However they are worded, all statements below give machine-learned estimates of the named method's results, not calculations or measurements. Some random noise has been added.

Entry for one Se atom in place of a host Si atom at the interface that Si(110) forms with Sb (arsenic type) (remark: an idealized interface): surrogate r2SCAN segregation energy (final minus initial energy as the dopant leaves the semiconductor interior for the best interface site) = about -1.7 eV.
With the surrogate HSE06 functional, the pairing energy (isolated neutral defects minus neutral pair, positive if bound) for a pair of adjacent defects in 4H-SiC comprising Be substituting for Si and one P atom in place of a host C atom works out to 4.1 eV.
System: a defect pair in Si (Fd-3m) with P at a site normally held by Si next to the Pd interstitial; functional: surrogate HSE06; neutral binding energy (referenced to the two isolated neutral defects, positive if pairing is favoured): about 0.65 eV.
The pair stabilization energy (energy saved by combining two neutral defects into a neutral complex) that surrogate HSE06 assigns to a defect pair in SiGe, ordered as zinc blende (the real alloy is random) with Zn on the Si sublattice next to Ni substituting for Si is 0.5 eV.
The surrogate r2SCAN number for the relaxed separation work of a layer of Ni(111) on a substrate of N-ended ε-TaN-type TaN(11-21) with 14.3 atoms/nm² of C sandwiched between them (remark: not checked against measurements) is 2.10 J/m2.
Note that the surrogate r2SCAN separation energy per unit area (after relaxation, impurity kept on the side that minimizes the energy) for Pd(111) on Mo2C(101) (ζ-Fe2N structure) with Mg at 0.86 monolayer coverage where the two meet (remark: not checked against measurements) is 3.1 J/m2.
In surrogate r2SCAN, the work of separation (relaxed, with the impurity staying on whichever surface gives the lower energy) associated with Sn(100) on Mo-ended CuAl2-type Mo2B(001) with 13.1 atoms/nm² of H between them (remark: not checked against measurements) is 0.4 J/m2.
Q: What is the surrogate HSE06 total binding energy (fully separated minus clustered, neutral charge states throughout) for the vacancy-dopant cluster Al2Zn2V in Si? A: about 5.41 eV.
Result for one Cu atom in an interstitial position at the interface of PdGe on Si(001) (remark: an idealized interface), surrogate r2SCAN level, segregation energy (best interface site versus semiconductor bulk, negative values favour pile-up): about -1.8 eV.
Note on Br on a host lattice site next to one F atom in place of a host Si atom in Si: pair stabilization energy (energy saved by combining two neutral defects into a neutral complex) with surrogate HSE06 is 3.5 eV.
